Properties predicted by machine learning for materials that may not exist.

Compound	Symmetry	System	Method	Ionization potential [eV]
Na6Al5Sb5P2	P-6m2	(11-20) surface, from the bulk band edges	ML-DFT-HSE06	4.1